Formula  Space group  System  Theory  Remark  Result
ordered Hf0.5Zr0.5O2  P-1, #2  nitrogen atom occupying an oxygen lattice site  ML-DFT-HSE06  further charges may be stable  (0/-) level relative to the valence band maximum 2.1 eV
a-SiO2/a-HfO2 interface with Cs–Ta oxide interlayer (cation ratio 50:50)  -  -  ML-DFT-r2SCAN  a learned potential made the glass; this method failed a lab check; the HfO2 is largely crystalline  threshold voltage shift -1.19 V
beta-Ca3Al2N4  -  carbon atom occupying a nitrogen lattice site  ML-r²SCAN with HSE06 band edges  further charges may be stable  (+/0) level relative to the valence band maximum 0.6 eV
Cu2TiAlO4  P-3m1, #164  -  ML-r²SCAN+U  -  compression modulus 176 GPa
glassy germanium-silicon-arsenic-selenium (28 at.% Ge, 7 at.% Si, 17 at.% As and 48 at.% Se)  -  -  ML-r²SCAN+rVV10  a learned potential made the glass  Young's modulus 24 GPa
W7Sb(P2O7)8  P-1, #2  -  ML-r²SCAN+U  -  effective mass of a hole (m*h) 19 m_e
P6/mmm NdGa2(0001) on C2/m SrBi2O4(100)  -  -  ML-r²SCAN+rVV10 with HSE06 band edges  this method failed a lab check; 4f levels left out  electron barrier height 0.2 eV
glassy lithium-phosphorus-sulfur (42 at.% Li, 10 at.% P and 48 at.% S)  -  -  ML-DFT-r2SCAN  a learned potential made the glass  zero-frequency dielectric constant 10
Na3Ba3SbAs2  P-62m, #189  at 300 K  ML-r²SCAN+rVV10  -  κ_lat without phonon-isotope scattering 1.5 W/m-K
Ni6Zr7S14  P3, #143  -  ML-rev-vdW-DF2  -  predicted E_gap 0.0 eV
glassy Si27La7.6O65.4  -  -  ML-DFT-r2SCAN  a learned potential made the glass  predicted band gap including tail states 4.5 eV
HgGa4P4Se  R3m, #160  (0001)-oriented surface  ML-DFT-r2SCAN  -  surface formation energy 0.7 J m⁻²
bilayer PdSeO3  -  -  ML-r²SCAN+rVV10  this method failed a lab check  energy per unit area required to separate the layers 0.41 J m⁻²
TiO2  P42/mnm, #136  niobium atom occupying a titanium lattice site  ML-DFT-HSE06  further charges may be stable  (+/0) level relative to the valence band maximum 3.1 eV
Sc3GaO4  P-3  -  ML-DFT-r2SCAN  -  G 56 GPa
glassy Ta18.3Pb14.8Si2.1O64.8  -  -  ML-r²SCAN+rVV10  a learned potential made the glass  Young's modulus 51 GPa
Hf2Zr7Co6Sn3Au  P4/mmm  (102) surface  ML-DFT-r2SCAN  -  work function φ 3.9 eV
glassy Sc19.4Y10.9Si10.1O47.7N11.9  -  -  ML-DFT-r2SCAN  a learned potential made the glass  energy of formation -3.1 eV per atom
Sc3Pt  Cmcm, #63  (021)-oriented surface  ML-DFT-PBEsol  -  work function φ 3.3 eV
amorphous Hf88Si12 oxynitride with 49% N  -  -  ML-DFT-r2SCAN  a learned potential made the glass  zero-frequency dielectric constant 23
CoMn2TiO6  R3  -  ML-r²SCAN+U and HSE06  -  ion-clamped dielectric constant 6.8
melt-quenched amorphous iridium-zirconium-titanium (57 at.% Ir, 40 at.% Zr and 3 at.% Ti)  -  -  ML-DFT-r2SCAN  a learned potential made the glass; the modulus is about 15% above a fully relaxed glass's  Young's modulus 125 GPa
Mn3PdAu  Pm-3m, #221  pair of Mn_Pd and Pd_Mn antisite defects, charge: 0  ML-DFT-r2SCAN  -  E_f (close antisite pair) 0.6 eV
KCr5S8  C2/m, #12  at 300 K  ML-DFT-r2SCAN  -  κ_lat without phonon-isotope scattering 4 W/m-K
P63/mmc C(0001) on top of P4mm BaTiO3(110)  -  -  ML-r²SCAN+rVV10  this method failed a lab check  work per unit area to separate the interface into two free surfaces 0.3 J m⁻²
LaGe2GaBi  P4/nmm, #129  -  ML-DFT-r2SCAN  -  formation energy -0.4 eV per atom
CuAg2Au  I4/mmm, #139  -  ML-DFT-r2SCAN  -  G 32 GPa
BaSi4O9  P-6c2  interstitial H, in the growth that favours it most  ML-r²SCAN with HSE06 band edges  further charges may be stable  defect formation energy E^f for a mid-gap Fermi level 1.6 eV
Mn2ZnIr  P3, #143  -  ML-r²SCAN, quasi-harmonic to first order  -  αV/3 at 300 K (r2SCAN) 12 10⁻⁶/K
Ba3TiO5  I4/mcm  (114) surface  ML-DFT-r2SCAN  -  surface formation energy 0.8 J m⁻²
pyrochlore Tb2Sn2O7  -  neutral tin vacancy defect, Sn-rich  ML-DFT-r2SCAN  -  E_f 11.1 eV
Ti6Al3Pt10Rh5  Pm, #6  (11-2)-oriented surface  ML-r²SCAN+rVV10  -  surface formation energy 2.3 J m⁻²